Neural-network predictions for possibly hypothetical materials.

When amorphous Si91Mn9 oxynitride with 5% N is calculated with an ML model of a learned potential, the density is 2.4 g/cm³.
We ran ML-DFT-HSE06 on SrEu(CN2)Cl2 (Cm) and found that its estimated band gap is 3.2 eV.
When S on the Zn site (S_Zn) in ordered ZnSe₀.₃₇₅S₀.₆₂₅ (I4̄3m, cubic) is calculated with ML-DFT-HSE06 (remark: further charges may be stable), the transition level above valence band (+1/0) is 0.5 eV.
We ran ML-DFT-r2SCAN on O₂In₃ (P3̄m1, trigonal) and found that its phonon-limited resistivity at 300 K is 30 μΩ cm.
When the interface between Rh (111) and BaO (001) is calculated with ML-r²SCAN+rVV10 (remark: this method failed a lab check), the work of separation is 1.1 J/m².
We ran ML-HSEsol on strontium silver titanium sulfide (SrAg₂TiS₄) (I4̄2m, tetragonal) and found that its formation energy is -1.2 eV per atom.
When sodium hafnium tungsten sulfide (Na₂Hf₂WS₆) (Cmc2₁, orthorhombic) is calculated with ML-DFT-HSE06, the estimated band gap is 1.2 eV.
When P on the O site (P_O) in CaTe₂O₅ (P2₁/c, monoclinic) is calculated with ML-r²SCAN with HSE06 band edges (remark: further charges may be stable), the transition level above valence band (0/-1) is 2.9 eV.